Surrogate-model predictions

According to estimated HSE06, the Ge–Al complex (Ge_Zr–Al_Hf) in monoclinic HfZrO4 (hafnium zirconium oxide) (#7) (an ordered alloy) (remark: shallow levels aren't counted) has a transition level above valence band (-1/-3) of 4.3 eV.
According to estimated HSE06, C on Ca's site next to a vacancy of Ca in CaF2 (Fm-3m) has a binding energy (positive if they attract) (C_Ca(-2) + v_Ca(-2) → C_Ca–v_Ca(-4)) of -0.84 eV.
According to ML-predicted HSE06, the Se–N complex (Se_O–N_O) in low quartz (SiO2) (remark: shallow levels aren't counted) has a transition level above valence band (+2/+1) of 1.07 eV.
At the ML-estimated HSE06 level, the P–F complex (P_O–F_O) in sapphire (Al2O3) shows a binding energy (positive if they attract) (F_O(+1) + P_O(+2) → F_O–P_O(+3)) of -0.34 eV.
At the estimated HSE06 level, the Li–C complex (Li_i–C_i) in cubic diamond (C) (remark: shallow levels aren't counted) shows a transition level above valence band (0/-1) of 3.43 eV.
According to ML-HSE06, the Y–Ta complex (Y_Hf–Ta_Si) in zircon-type HfSiO4 has a binding energy (positive if they attract) (Ta_Si(0) + Y_Hf(-1) → Ta_Si–Y_Hf(-1)) of 0.18 eV.
According to ML-estimated HSE06, the Be–O complex (Be_i–O_N) in wurtzite GaN (#186) (remark: shallow levels aren't counted) has a transition level above valence band (+3/+1) of 2.56 eV.
According to estimated HSE06, the Zr–C complex (Zr_Si–C_N) in beta-Si3N4 (#176) has a binding energy (positive if they attract) (Fermi level at mid-gap) of -0.25 eV.